Learned estimates of DFT results for possibly hypothetical materials (not first-principles results):

[ML-r2SCAN with HSE06 band edges] chalcopyrite MgGeP2, sulfur on the phosphorus site (remark: further charges may be stable): (0/+1) donor level above the valence band = 1.3 eV
[ML-r2SCAN with hybrid band edges] GaN–a-Be2Nd2O5 interface (remark: a learned potential made the glass; this method failed a lab check; 4f levels left out): CBO (Be2Nd2O5 relative to GaN) = 1.8 eV
[ML-hybrid DFT (HSE06)] monoclinic C14H9NOS(101) surface in P2_1, from the bulk band edges: E_vac − E_VBM = 6.0 eV
[ML-DFT (r2SCAN)] monoclinic Zr15In7Ge21N37 in C2: enthalpy of formation = -0.8 eV per atom
[ML-HSE06 on a learned potential's paths] monoclinic SnV2O6 in C2/c, Vac_O migration, ion charge: -2, path: the easiest: Em = 0.6 eV
[ML-r2SCAN+rVV10] tetragonal MoSi2(101)/cubic InSb(111)A (remark: this method failed a lab check): work of separation (WoS) = 1.6 J/m^2
[ML-DFT (r2SCAN)] SrVO3 on InGaP2(001): interfacial energy σ = -0.1 J/m^2
[ML-DFT (r2SCAN)] hexagonal Ti2GaN in P6_3/mmc: electrical resistivity at 300 K = 23 μΩ·cm